Approximate values from a learned model for possibly hypothetical materials (not first-principles results).

At the ML-r2SCAN with HSE06 band edges level, P on Si's site in Li2MgSi in P-43m (remark: further charges may be stable) shows a (1+/0) donor level above the valence band of 0.47 eV.

At the ML-r2SCAN+rVV10 with HSE06 band edges level, an indium antisite on the barium site in Ba2InCuSi2S6 in P21, no. 4 (remark: further charges may be stable) shows a (1+/0) donor level above the valence band of 0.60 eV.

At the ML-r2SCAN+rVV10 with HSE06 band edges level, In on Cd's site in Cd2ZnSe3 in Imm2 (remark: further charges may be stable) shows a (1+/0) donor level above the valence band of 1.70 eV.

At the ML-DD-RSH-CAM level, Li on Ca's site in CaGe7P10 in P1 (remark: further charges may be stable) shows a (1+/0) donor level above the valence band of 0.17 eV.

At the ML-hybrid DFT (HSE06) level, Co on Sr's site in SrAu2O4 in I41/a (remark: further charges may be stable) shows a (1+/0) donor level above the valence band of 0.50 eV.

At the ML-r2SCAN with HSE06 band edges level, nitrogen on the oxygen site in Ca4P6O19 in P-1, no. 2 (remark: further charges may be stable) shows a (1+/0) donor level above the valence band of 0.40 eV.

According to ML-DD-RSH-CAM, terbium on the lanthanum site in BaLa2O4 in Pnma, no. 62 (remark: further charges may be stable; 4f levels left out) has a (1+/0) donor level above the valence band of 1.27 eV.

At the ML-r2SCAN+rVV10 with HSE06 band edges level, Th on Ho's site in TlHoSe2 in R-3m (remark: further charges may be stable; 4f levels left out) shows a (1+/0) donor level above the valence band of 1.29 eV.

At the ML-r2SCAN with HSE06 band edges level, germanium on the zinc site in Ag2CdZn3Ga2S8 in P1, no. 1 (remark: further charges may be stable) shows a (1+/0) donor level above the valence band of 1.39 eV.

At the ML-r2SCAN+rVV10 with HSE06 band edges level, a missing indium atom in MgIn2SiP4 in I-42m, no. 121 (remark: further charges may be stable) shows a (1+/0) donor level above the valence band of 1.10 eV.

At the ML-hybrid DFT (HSE06) level, nitrogen on the tellurium site in Sc2GeTe4 in C2/m, no. 12 (remark: further charges may be stable) shows a (1+/0) donor level above the valence band of 0.01 eV.

At the ML-r2SCAN with HSE06 band edges level, an yttrium antisite on the gallium site in Sr6Y2Ga4O15 in C2, no. 5 (remark: further charges may be stable) shows a (1+/0) donor level above the valence band of 1.03 eV.

At the ML-r2SCAN with HSE06 band edges level, nitrogen on the oxygen site in lithium ditungstate in P-1, no. 2 (remark: further charges may be stable) shows a (1+/0) donor level above the valence band of 1.66 eV.

According to ML-hybrid DFT (HSE06), the hydrogen interstitial in Y3Au3Sb4 in I-43d, no. 220 (remark: further charges may be stable) has a (1+/0) donor level above the valence band of 0.91 eV.

At the ML-hybrid DFT (HSE06) level, Ge on Bi's site in LaBi3Se6 in P21/m (remark: further charges may be stable) shows a (1+/0) donor level above the valence band of 0.49 eV.

At the ML-r2SCAN with HSE06 band edges level, O vacancy in Ba2Eu2O5 in C2/m (remark: further charges may be stable) shows a (1+/0) donor level above the valence band of 2.81 eV.

At the ML-r2SCAN with HSE06 band edges level, a missing zinc atom in CaZn4S5 in P3m1, no. 156 (remark: further charges may be stable) shows a (1+/0) donor level above the valence band of 0.34 eV.

According to ML-DD-RSH-CAM, the hydrogen interstitial in BaSi7P10 in P1, no. 1 (remark: further charges may be stable) has a (1+/0) donor level above the valence band of 1.30 eV.

According to ML-hybrid DFT (HSE06), aluminum on the beryllium site in SrBe2P2 in I4/mmm, no. 139 (remark: further charges may be stable) has a (1+/0) donor level above the valence band of 1.25 eV.

At the ML-r2SCAN with HSE06 band edges level, antimony on the bismuth site in KBi2CuS4 in Cmc21, no. 36 (remark: further charges may be stable) shows a (1+/0) donor level above the valence band of 0.38 eV.

According to ML-hybrid DFT (HSE06), the hydrogen interstitial in magnesium telluromolybdate in P21212, no. 18 (remark: further charges may be stable) has a (1+/0) donor level above the valence band of 2.96 eV.

At the ML-hybrid DFT (HSE06) level, a missing vanadium atom in vanadium(V) oxide in C2/m, no. 12 (remark: further charges may be stable) shows a (1+/0) donor level above the valence band of 1.04 eV.

At the ML-r2SCAN+rVV10 with HSE06 band edges level, Cl on O's site in C17H16O2 in P21 (remark: further charges may be stable) shows a (1+/0) donor level above the valence band of 1.34 eV.